Estimated by a model fitted to DFT

compound & space group & case & method & remark & result \\
\hline
4H-SiC & - & single Ni interstitial next to the In_C substitutional defect & ML-predicted HSE06 & shallow levels aren't counted & ε(0/-1) referenced to the valence band edge 1.97 eV \\
monoclinic HfO2 & P21/c & complex of a vacancy on the O site and an extra, interstitial Co atom & ML-estimated HSE06 & shallow levels aren't counted & transition level above valence band (+4/+3) 2 eV \\
monoclinic ZrO2 & - & one Se atom in place of a host O atom adjacent to one Ba atom in place of a host Zr atom & surrogate HSE06 & shallow levels aren't counted & transition level above valence band (0/-2) 2.28 eV \\
β-Ga2O3 & - & complex of Nb on the Ga sublattice and the Si-on-Ga substitution at nearest-neighbour separation & ML-HSE06 & shallow levels aren't counted & transition level above valence band (+3/+2) 2.57 eV \\
Hf0.5Zr0.5O2 in hafnia's polar orthorhombic form, with Hf and Zr in alternate (001) planes & - & C at a site normally held by Zr immediately neighbouring one Sr atom in place of a host Hf atom & ML-predicted HSE06 & shallow levels aren't counted & ε(-2/-4) referenced to the valence band edge 4.74 eV \\
cubic diamond (C) & - & complex of a Ti_C substitution and a vacant carbon site & estimated HSE06 & shallow levels aren't counted & thermodynamic 0/-1 level above the valence band 2.09 eV \\
zinc-blende SiGe & - & F-on-Si substitution in the first coordination shell of B at a site normally held by Ge, an ordered alloy & surrogate HSE06 & shallow levels aren't counted & location of ε(0/-1) above the valence band edge 0.98 eV \\
h-BN & P63/mmc & Lu atom occupying a B site next to Si in place of one B atom & ML-predicted HSE06 & shallow levels aren't counted & transition level above valence band (+2/+1) 0.15 eV \\